# Machine-learning estimates for real and hypothetical materials (not simulated directly)

Q: What does ML-r2SCAN+rVV10 give for Ba2NbNi3P4 (Cm)?
A: The formation energy from the elements is -0.94 eV per atom.